- Ta0.89La0.11O0.252N1.426 glass: ML-r2SCAN with HSE06's shift (remark: a learned potential made the glass; this method failed a lab check) refractive index at 633 nm 2.64
- NbCu2PHO6 in #6: ML-r²SCAN volume 12 Å³ per atom